Approximate values from a learned model for materials that may not exist (not calculations).

Calculations on Ca8Cr3RhV4O24 [P-1] with ML-r2SCAN+U (remark: without LO-TO splitting) yield a top zone-centre optical mode of 807 cm⁻¹.